Estimated by a model fitted to DFT

{"compound": "B-ended MgB2(10−14) covered by Ce(111)", "method": "ML-predicted r2SCAN+rVV10", "remark": "this method has passed no lab check, and failed one on pairs that react", "interfacial work of separation [J m-2]": 2.7}
{"compound": "Sc2O3(110) on top of CsICl2(01-12)", "method": "ML-predicted r2SCAN+rVV10", "interfacial work of separation [J m-2]": 0.37}
{"compound": "YGa2(11-20) on top of Pr2O2Se(0001)", "method": "ML-predicted r2SCAN+rVV10", "remark": "this method failed a lab check: work of separation", "interfacial work of separation [J m-2]": 1.55}
{"compound": "rutile-structured TiO2(110) covered by Bi(0001)", "method": "ML-predicted r2SCAN+rVV10", "remark": "this method failed a lab check: a work of adhesion's change between two substrates", "interfacial work of separation [J m-2]": 0.5}
{"compound": "I41md NbP(001) on P63/mmc PtSn(10-11)", "method": "ML-predicted r2SCAN+rVV10", "interfacial work of separation [J m-2]": 3.75}
{"compound": "NdCd(110) on top of AuSn(10-11)", "method": "ML-predicted r2SCAN+rVV10", "interfacial work of separation [J m-2]": 2.12}
{"compound": "Ir3Ge7(110) on top of Hf3Al3C5(0001)", "method": "ML-predicted r2SCAN+rVV10", "interfacial work of separation [J m-2]": 2.88}
{"compound": "tetragonal BaTiO3(100) on top of RbN3(001)", "method": "ML-predicted r2SCAN+rVV10", "interfacial work of separation [J m-2]": 0.67}
{"compound": "I4/m Ti4O5(101) on P63/mmc Hf2S(0001)", "method": "ML-predicted r2SCAN+rVV10", "interfacial work of separation [J m-2]": 3.29}
{"compound": "ZrB12(110) on top of CdTe(110)", "method": "ML-predicted r2SCAN+rVV10", "remark": "this method failed a lab check: work of separation", "interfacial work of separation [J m-2]": 1.14}
{"compound": "I4/mmm Na2HgO2(001) on P21/c ZrO2(11-1)", "method": "ML-predicted r2SCAN+rVV10", "interfacial work of separation [J m-2]": 0.7}
{"compound": "TaIrTe4(001) on top of NiSb(10-11)", "method": "ML-predicted r2SCAN+rVV10", "interfacial work of separation [J m-2]": 1.2}
{"compound": "Nb3B4(001) on top of Ag2SiO3(010)", "method": "ML-predicted r2SCAN+rVV10", "remark": "this method failed a lab check: work of separation", "interfacial work of separation [J m-2]": 2.73}
{"compound": "P63/mmc Ti2GaN(10-11) on P6/mmm SrPd5(0001)", "method": "ML-predicted r2SCAN+rVV10", "interfacial work of separation [J m-2]": 3.9}
{"compound": "ScSb(100) on top of NiB(010)", "method": "ML-predicted r2SCAN+rVV10", "interfacial work of separation [J m-2]": 1.91}
{"compound": "TmTl(100) on top of V3Si(100)", "method": "ML-predicted r2SCAN+rVV10", "interfacial work of separation [J m-2]": 3.07}